formula	symmetry	method	E_ads of OH (RPBE) [eV]
(100) Ta7TlTe2 surface	No. 123	ML-RPBE	-1.3